Q: What does ML-r2SCAN give for intermetallic ScNi4Ga8(001) (I4/mmm)?
A: The surface energy γ is 1.31 J/m2.

Task: estimate the ML-r2SCAN result for the (110) surface of Ta5Mn4P4 (I4/m).
Answer: surface energy γ 2.17 J/m2

Q: What does ML-r²SCAN+rVV10 give for the (21-2) surface of LiGa2Cl3 (P21/m)?
A: The surface energy γ is 0.21 J/m2.

Task: estimate the ML-r²SCAN+rVV10 result for a (011) slab of barium manganese tin sulfide (BaMnSnS4) (Fdd2).
Answer: surface energy γ 0.54 J/m2

Task: estimate the ML-r2SCAN result for the (210) surface of Ga3Si (Pm-3n).
Answer: surface energy γ 0.49 J/m2

Task: estimate the ML-r2SCAN result for intermetallic Ni2Rh(112) (I4/mmm).
Answer: surface energy γ 2.21 J/m2

Q: What does ML-PBEsol give for the (10-14) surface of V9InGe2 (P-3c1)?
A: The surface energy γ is 2.40 J/m2.

Q: What does ML-r²SCAN+rVV10 give for a (110) slab of barium indium oxide (Ba3InO) (Pm-3m)?
A: The surface energy γ is 0.59 J/m2.